Machine-learning estimates, not calculations

Calculations on a nitrogen–copper defect pair (N(O)–Cu(Hf)) in monoclinic HfO2 with ML-HSE06 yield a binding energy (positive if they attract) (Cu_Hf(-1) + N_O(+1) → Cu_Hf–N_O(0)) of 2.64 eV.